Estimated by a model fitted to DFT

Q: What does surrogate r2SCAN+rVV10 give for hexagonal NbN(10-10) covered by Zr2Ni(211)?
A: The work of separation per unit area is 4.06 J/m2.

Q: What does surrogate r2SCAN+rVV10 give for AgAlTe2(101) covered by Ag3PS4(100)?
A: The work of separation per unit area is 0.7 J/m2.

Q: What does surrogate r2SCAN+rVV10 give for Ta2C(01-11) covered by TaB2(10-11)?
A: The work of separation per unit area is 4.01 J/m2.

Q: What does surrogate r2SCAN+rVV10 give for Ba2HfS4(001) covered by VP(10-10) (remark: this method failed a lab check: work of separation)?
A: The work of separation per unit area is 0.5 J/m2.

Q: What does surrogate r2SCAN+rVV10 give for P-3m1 PtSe2(0001) on I4/mcm RbN3(100) (remark: this method failed a lab check: work of separation)?
A: The work of separation per unit area is 0.26 J/m2.

Q: What does surrogate r2SCAN+rVV10 give for PbS(110) covered by MgSc2S4(110)?
A: The work of separation per unit area is 0.65 J/m2.

Q: What does surrogate r2SCAN+rVV10 give for ZrS2(0001) covered by InTe(111) (remark: this method failed a lab check: work of separation)?
A: The work of separation per unit area is 0.42 J/m2.

Task: estimate the surrogate r2SCAN+rVV10 result for I41/amd WB(001) on P42/mnm Ti2N(110).
Answer: work of separation per unit area 4.44 J/m2

Task: estimate the surrogate r2SCAN+rVV10 result for LiPd(0001) covered by TaSi2(0001).
Answer: work of separation per unit area 3.79 J/m2

Q: What does surrogate r2SCAN+rVV10 give for Cmc21 Ag5SbS4(110) on Fm-3m LiCl(100)?
A: The work of separation per unit area is 0.2 J/m2.

Task: estimate the surrogate r2SCAN+rVV10 result for P63/mmc Ti2AlC(0001) on P6/mmm SrAg5(10-10).
Answer: work of separation per unit area 2.82 J/m2

Task: estimate the surrogate r2SCAN+rVV10 result for cubic CdSe(110) covered by NbP(001) (remark: this method failed a lab check: work of separation).
Answer: work of separation per unit area 2.09 J/m2

Task: estimate the surrogate r2SCAN+rVV10 result for Zn(0001) on BaO-ended BaSnO3(001) (cubic perovskite structure) (remark: this method failed a lab check: a work of adhesion's change between two substrates).
Answer: interface separation energy 0.86 J/m2

Q: What does surrogate r2SCAN+rVV10 give for hexagonal Co(10-11) covered by ZrH2(101)?
A: The work of separation per unit area is 3.08 J/m2.

Q: What does surrogate r2SCAN+rVV10 give for Fm-3m Ir(110) on Fm-3m Cu(111)?
A: The work of separation per unit area is 4.32 J/m2.

Task: estimate the surrogate r2SCAN+rVV10 result for the interface between CuAu(101) and Ga-terminated Ti2GaC(0001) (remark: this method has passed no lab check, and failed one on pairs that react).
Answer: interface separation energy 2.65 J/m2